- triclinic tin sulfide Sn3S5 in P-1, (01-1) surface: ML-r2SCAN+rVV10 occupied surface-state energy relative to the VBM 0.164 eV
- Mg3WN4 in Pmn21, (010) surface: ML-r2SCAN occupied surface-state energy relative to the VBM 0.284 eV